All results below come from a machine-learned surrogate that estimates what the named method would give; none is a calculation or measurement. Some random noise has been added.

For a defect pair in β-Si3N4 with interstitial Li next to substitutional Se on the N site, the binding energy (neutral pair relative to its separate neutral parts, positive if bound) expected from ML-HSE06 is 0.5 eV.
For a system consisting of Y2O3 (Ia-3) containing an interstitial H atom and the Zr interstitial as nearest neighbours, the ML-HSE06 neutral-pair binding energy (positive when the pair is more stable than its separate neutral parts) is 2.40 eV.
Note on Mn at an interstitial site and Pt at a site normally held by In side by side in InP (remark: all defects neutral): pairwise binding energy with ML-HSE06 is 1.5 eV.
According to ML-HSE06, the binding energy (cost of moving the two defects far apart, all species neutral) for a single C interstitial directly beside Ta at a site normally held by Ca in fluorite CaF2 equals 5.3 eV.
If you need the binding energy for Mg substituting for Sn directly beside Si at a site normally held by Sn in SnO (P4/nmm) (remark: all defects neutral), ML-HSE06 gives 0.54 eV.
Checked the ML-HSE06 pair binding energy (neutral charge states, negative if unbound) for a complex of a single Sc interstitial and an extra S atom between lattice sites at nearest-neighbour separation in ZnTe (F-43m) and got 2.1 eV.
This section concerns the nearest-neighbour configuration of Mo substituting for Sc and the Nb_i defect in Sc2O3 (Ia-3), whose neutral complex binding energy in ML-HSE06 is 2.0 eV.
Density functional theory with ML-HSE06 puts the defect-pair binding energy (all species neutral, positive for attraction) for the nearest-neighbour pair of an extra B atom between lattice sites and an extra W atom between lattice sites in CdTe at about 3.86 eV.
